Learned estimates of DFT results for real and hypothetical materials:

compound  space group  functional  static relative permittivity
tetragonal Hf4Be4Ba3B4O21  P-42m, tetragonal  ML-DFT-r2SCAN  13.5
Si(SeO4)2  C2/c  ML-r2SCAN and r2SCAN+rVV10  5.03
tetragonal Sn3P4PtS4O12  I-42m, tetragonal  ML-r2SCAN+U and HSE06  11.6
melilite-type MgCa2Ge2O7  -  ML-DFT-r2SCAN  10.8
MgInPdF6  Cccm  ML-DFT-r2SCAN  7.0
monoclinic Ca2SnBaTe4  P2/m, monoclinic  ML-r2SCAN and r2SCAN+rVV10  26.9
tetragonal Bi2Ba4Se  I-42d, tetragonal  ML-r2SCAN and r2SCAN+rVV10  19.6
rhombohedral CaPtB2O6  R-3, rhombohedral  ML-DFT-r2SCAN  8.4
rhombohedral NaYS2 (sodium yttrium sulfide)  R-3m, rhombohedral  ML-r2SCAN and r2SCAN+rVV10  12.0
triclinic LiVNO4F  P-1, triclinic  ML-r2SCAN+U and HSE06  7.9
trigonal WMnCoO6  P-31c, trigonal  ML-r2SCAN+U, with HSE06's ε∞  22.2
orthorhombic BAsO4 (boron arsenate)  C222_1, orthorhombic  ML-DFT-r2SCAN  5.73
tetragonal Au2CdSiS4  I-42d, tetragonal  ML-r2SCAN and r2SCAN+rVV10  8.7
cubic Y3AsS3  I4_132, cubic  ML-r2SCAN and r2SCAN+rVV10  16.6
tetragonal Sr2OS  P4/nmm, tetragonal  ML-r2SCAN and r2SCAN+rVV10  12.9
triclinic SrLaO5As  P-1, triclinic  ML-DFT-r2SCAN  11.7
CsEuBr3  Pnma  ML-r2SCAN+rVV10 and HSE06  6.9
monoclinic VOCl3  P2_1/c, monoclinic  ML-r2SCAN and r2SCAN+rVV10  4.98
tetragonal RhCuO2  P4/mbm, tetragonal  ML-r2SCAN and HSE06  10.0
Ca6Te2P3WO21  R3  ML-r2SCAN+U and HSE06  14.4
monoclinic FeCsSe2  C2/c, monoclinic  ML-r2SCAN and r2SCAN+rVV10  8.2
monoclinic Ag2Nb2Ba2Ge2O11  P2, monoclinic  ML-DFT-r2SCAN  23.7
triclinic CrSc2O6  P-1, triclinic  ML-DFT-r2SCAN  15.1
triclinic W2NiFr2O8  P-1, triclinic  ML-r2SCAN+U, with HSE06's ε∞  8.3
Rb2MnO4  P4/nbm  ML-r2SCAN+U and PBEsol+U  7.3
monoclinic CaMn3As4O14  P2_1/c, monoclinic  ML-r2SCAN+U and HSE06  9.8
Tl2GeSe3  P-1  ML-r2SCAN and r2SCAN+rVV10  21.4
orthorhombic MgCs3Cl5  Pbca, orthorhombic  ML-r2SCAN+rVV10  6.26
orthorhombic In2BP3O12  Pnnm, orthorhombic  ML-DFT-r2SCAN  6.30
LiCaAs  P4/nmm  ML-DFT-r2SCAN  16.5
BiAlV2O8  P-3m1  ML-r2SCANh  18.6
CsLi2Cl3·2H2O  C2/c  ML-DFT-r2SCAN  6.32